According to ML-r²SCAN+rVV10, monolayer WSi2N4 supported on Sb (01-12) has a unrelaxed work of separation of 0.32 J/m².
At the ML-r²SCAN+rVV10 level, monolayer WSe2 supported on NbS2 shows a unrelaxed work of separation of 0.36 J/m².
At the ML-r²SCAN+rVV10 level, monolayer SnSe supported on Mo (100) shows a unrelaxed work of separation of 4.35 J/m².
According to ML-r²SCAN+rVV10, monolayer PbI2 on Zn(0001) has a unrelaxed work of separation of 0.26 J/m².
At the ML-r²SCAN+rVV10 level, monolayer MoSi2N4 supported on VS2 shows a unrelaxed work of separation of 0.32 J/m².
According to ML-r²SCAN+rVV10, monolayer SnS supported on Tl (0001) has a unrelaxed work of separation of 0.49 J/m².
According to ML-r²SCAN+rVV10, monolayer BiOCl supported on NiAl (110) has a unrelaxed work of separation of 0.25 J/m².
According to ML-r²SCAN+rVV10, monolayer ZrSe2 on Mg(10-10) has a unrelaxed work of separation of 0.80 J/m².